Estimates, from a fitted model

Columns: ML-estimated elastic constant C13 [GPa]; ML-estimated highest optical phonon frequency [cm-1]; ML-estimated tensile modulus [GPa]; ML-estimated heat of formation [eV per atom]; ML-estimated bulk modulus [GPa]
CsAs₃: 9 310 17 -0.32 12.2
SrAl3O (I4mm): 44 440 110 -1.13 73
BaLi₂O₂: 45 520 100 -2.39 71
H₃IO₅: 17 2800 46 -0.61 26.5
V₀.₄₄₂₅Mn₂.₅₀₇₅Ga: 55 290 180 -0.25 115
BaCl₀.₀₁Br₀.₉₉F: 33 270 48 -3.48 42.6
Rh₂ScTe₂C (I4/mmm): 58 700 110 -0.58 90
Ge₂Te₃H₂: 9 1400 25 -0.01 15.6
AgBSe₂: 65 620 54 -0.17 69
Pb₄Mo₅Cu₄: 80 260 120 0.20 120
TePt₂ (P6₃/mmc): 90 190 100 -0.18 126
CaLi(CO3)2 (R-3): 44 1500 90 -2.21 68
Ti₀.₃₅Al₁.₆₅: 55 370 160 -0.29 98
NaBrF₄: 13 560 25 -1.63 20.2
Ca3GaN3: 50 670 130 -0.94 92
Mn₃.₃Sn₀.₇: 35 250 140 -0.04 85